Estimated by a model fitted to DFT

diamond-cubic germanium [Fd-3m], zinc–vacancy pair by ML-estimated HSE (remark: shallow levels aren't counted) => (-1/-2) defect level above the top of the valence band 0.29 eV
monoclinic hafnium dioxide, complex formed by a substitutional molybdenum impurity at the hafnium site and a substitutional titanium impurity at the hafnium site by ML-predicted HSE (remark: shallow levels aren't counted) => (-2/-3) defect level above the top of the valence band 5.52 eV
cubic diamond (carbon), complex formed by an interstitial chromium atom and an interstitial sodium atom by estimated HSE (remark: shallow levels aren't counted) => (+1/0) defect level above the top of the valence band 3.48 eV
wurtzite gallium(III) nitride [P6_3mc], complex formed by a substitutional arsenic impurity at the nitrogen site and a substitutional hafnium impurity at the gallium site by ML-estimated HSE (remark: shallow levels aren't counted) => (+2/+1) defect level above the top of the valence band 0.04 eV
rutile stannic oxide, complex formed by a substitutional gallium impurity at the tin site and a substitutional silicon impurity at the tin site by ML-HSE (remark: shallow levels aren't counted) => (+1/0) defect level above the top of the valence band 0.53 eV
4H-carborundum, complex formed by a substitutional fluorine impurity at the carbon site and a substitutional zinc impurity at the carbon site by ML-estimated HSE (remark: shallow levels aren't counted) => (+1/0) defect level above the top of the valence band 1.8 eV
indium gallium zinc oxide [P2/m], complex formed by a substitutional titanium impurity at the zinc site and an oxygen interstitial, modeled as an ordered alloy by ML-predicted HSE (remark: shallow levels aren't counted) => (+2/0) defect level above the top of the valence band 1.75 eV
Si2N2O [Cmc21], Ge on Si's site next to P on Si's site by ML-estimated HSE (remark: shallow levels aren't counted) => (+1/-1) defect level above the top of the valence band 4.34 eV
beta-trisilicon tetranitride, complex formed by an interstitial potassium atom and an interstitial sodium atom by estimated HSE (remark: shallow levels aren't counted) => (+2/0) defect level above the top of the valence band 3.87 eV
diamond cubic Si [Fd-3m], interstitial Cr next to interstitial Si by surrogate HSE (remark: shallow levels aren't counted) => (+2/+1) defect level above the top of the valence band 0.07 eV
bixbyite indium sesquioxide, complex formed by a substitutional iron impurity at the indium site and a substitutional phosphorus impurity at the indium site by ML-HSE (remark: shallow levels aren't counted) => (+3/+2) defect level above the top of the valence band 0.2 eV
β-Ga2O3 [C2/m], Mg on Ga's site next to Mo on Ga's site by surrogate HSE (remark: shallow levels aren't counted) => (+1/0) defect level above the top of the valence band 2.45 eV